Learned estimates of DFT results for materials that may not exist

Task: estimate the ML-r2SCAN result for the Ir-Pd-Rh compound Ir₂PdRh₅ [I4/mmm, tetragonal].
Answer: bulk modulus under hydrostatic loading 288 GPa

Q: What does ML-r2SCAN give for SbYAlSi [Amm2, orthorhombic]?
A: The bulk modulus under hydrostatic loading is 73 GPa.

Task: estimate the ML-r2SCAN result for the Pt-Y-Ga compound Pt₃YGa₈ [I4/mmm, tetragonal].
Answer: bulk modulus under hydrostatic loading 115 GPa

Task: estimate the ML-r2SCAN result for Y₂Rh₉B₆ (yttrium rhodium boride) [P6/mmm, hexagonal].
Answer: bulk modulus under hydrostatic loading 229 GPa

Q: What does ML-r2SCAN+U give for FeLaGe₂Te₇ [P2₁/c, monoclinic]?
A: The bulk modulus under hydrostatic loading is 28 GPa.

Q: What does ML-r2SCAN give for the La-Ga-In compound La₈GaIn₂ [C2/m, monoclinic]?
A: The bulk modulus under hydrostatic loading is 35 GPa.

Task: estimate the ML-r2SCAN result for the Sr-Sc-Al compound SrScAl₂ [P4/mmm, tetragonal].
Answer: bulk modulus under hydrostatic loading 49 GPa

Task: estimate the ML-r2SCAN result for the Sr-Rh-Co compound Sr₂Rh₂Co [Immm, orthorhombic].
Answer: bulk modulus under hydrostatic loading 66 GPa

Q: What does ML-r2SCAN give for Na₂CuW₂O₈ (sodium copper tungsten oxide) [P1̄, triclinic]?
A: The bulk modulus under hydrostatic loading is 67 GPa.

Q: What does ML-r2SCAN+rVV10 give for Y₆As₂Te₃S [C2/m, monoclinic]?
A: The bulk modulus under hydrostatic loading is 77 GPa.

Task: estimate the ML-r2SCAN result for Y₃O₇P [R3m, rhombohedral].
Answer: bulk modulus under hydrostatic loading 126 GPa

Q: What does ML-r2SCAN+rVV10 give for Ba₄La₃₂As₉P₁₂Au₃ [P1̄, triclinic]?
A: The bulk modulus under hydrostatic loading is 53 GPa.

Q: What does ML-r2SCAN+U give for SrLaCrO₄ (strontium lanthanum chromium oxide) [I4mm, tetragonal]?
A: The bulk modulus under hydrostatic loading is 155 GPa.

Q: What does ML-r2SCAN give for Zr₂TaScC (zirconium tantalum scandium carbide) [P4/mmm, tetragonal]?
A: The bulk modulus under hydrostatic loading is 136 GPa.

Task: estimate the ML-r2SCAN result for La8GaCu3Ge16Pt12 [P-1].
Answer: bulk modulus under hydrostatic loading 123 GPa

Q: What does ML-r2SCAN give for SrOsB₄ (strontium osmium boride) [Pbam, orthorhombic]?
A: The bulk modulus under hydrostatic loading is 204 GPa.

Q: What does ML-r2SCAN give for YGe2Al [R3m]?
A: The bulk modulus under hydrostatic loading is 75 GPa.

Task: estimate the ML-r2SCAN result for the Hf-Ga-Fe-Pt compound Hf₂Ga₉FePt₁₂ [I4mm, tetragonal].
Answer: bulk modulus under hydrostatic loading 185 GPa

Q: What does ML-r2SCAN give for TiTaSiB [P4/nmm]?
A: The bulk modulus under hydrostatic loading is 202 GPa.

Task: estimate the ML-r2SCAN result for Sr6Hf3Fe2Rh2O17 [R-3c].
Answer: bulk modulus under hydrostatic loading 148 GPa

Task: estimate the ML-r2SCAN result for the Sr-Ag-Ga-Al compound Sr₂Ag₄Ga₃Al [P4̄m2, tetragonal].
Answer: bulk modulus under hydrostatic loading 62 GPa

Q: What does ML-r2SCAN give for the Zr-Ti compound ZrTi₈ [I4/mmm, tetragonal]?
A: The bulk modulus under hydrostatic loading is 102 GPa.

Q: What does ML-r2SCAN give for K₃Sb₃O₁₂As₂ [P6̄2m, hexagonal]?
A: The bulk modulus under hydrostatic loading is 55 GPa.

Q: What does ML-r2SCAN give for Hf₄SiGeC₂ [P3m1, trigonal]?
A: The bulk modulus under hydrostatic loading is 168 GPa.